Approximate values from a learned model for materials that may not exist.

We ran ML-r²SCAN on YHf2Ru3 in P4/mmm and found that its plasma frequency ω_p is 5.05 eV.
When Ba3Ir2Si4 in C2/m is calculated with ML-r²SCAN, the plasma frequency ω_p is 2.77 eV.
We ran ML-r²SCAN on La6Ag5Sn in C2221 and found that its plasma frequency ω_p is 2.35 eV.
We ran ML-r²SCAN on Am2CuAgAs2O2 in P-4m2, no. 115 and found that its plasma frequency ω_p is 2.46 eV.
We ran ML-r²SCAN on Y2Zn3Ga2Pt2 in Pnma, no. 62 and found that its plasma frequency ω_p is 3.35 eV.
When Hf3Zn3Co2Ni6Pt4Rh3 in P3m1, no. 156 is calculated with ML-r²SCAN, the plasma frequency ω_p is 2.60 eV.
When V5S8 in P-1, no. 2 is calculated with ML-r²SCAN, the plasma frequency ω_p is 0.61 eV.
When Rh2ZrSn in Pmmn is calculated with ML-r²SCAN, the plasma frequency ω_p is 3.57 eV.
We ran ML-r2SCAN+rVV10, from the Fermi surface on Na6CaH2 in P-3m1, no. 164 and found that its mean plasma frequency is 4.66 eV.
We ran ML-r²SCAN on MnRhPdIn5 in P-3m1, no. 164 and found that its plasma frequency ω_p is 4.70 eV.
When SrLa4O6 in Cmcm, no. 63 is calculated with ML-r2SCAN+rVV10, the plasma frequency ω_p is 2.42 eV.
When AlGaPt3Au in P2_1/m, no. 11 is calculated with ML-r²SCAN, the plasma frequency ω_p is 5.37 eV.
When PtVTe2 in P2_1/c, no. 14 is calculated with ML-r2SCAN+rVV10, the plasma frequency ω_p is 1.00 eV.
When Ca2Rh2O7 in Fd-3m, no. 227 is calculated with ML-r2SCAN+U, the plasma frequency ω_p is 1.74 eV.
When Ni4PdPt3 in P4mm is calculated with ML-r²SCAN, the plasma frequency ω_p is 6.08 eV.
We ran ML-r²SCAN on Ba6Sr3Ca2Ge12 in C2/m, no. 12 and found that its plasma frequency ω_p is 1.41 eV.
We ran ML-r²SCAN on Hf2Cu3Si3Pd18 in R32 and found that its plasma frequency ω_p is 3.25 eV.
We ran ML-r²SCAN on RhAl4Ge in I4_1/amd, no. 141 and found that its plasma frequency ω_p is 4.78 eV.
We ran ML-r²SCAN on Y6Mn3Fe5Sb4 in P4/mmm, no. 123 and found that its plasma frequency ω_p is 1.82 eV.
We ran ML-r²SCAN on Mg5Zn6Sn in Immm, no. 71 and found that its plasma frequency ω_p is 7.19 eV.
We ran ML-r²SCAN on ScTiPt2 in C2, no. 5 and found that its plasma frequency ω_p is 2.48 eV.
We ran ML-r²SCAN on TaY2 in P-3m1, no. 164 and found that its plasma frequency ω_p is 2.81 eV.
When MgAg2Zn10 in Fmmm is calculated with ML-r²SCAN, the plasma frequency ω_p is 6.51 eV.
When Y6GeAs2Se3 in C2/m is calculated with ML-r2SCAN+rVV10, the plasma frequency ω_p is 4.15 eV.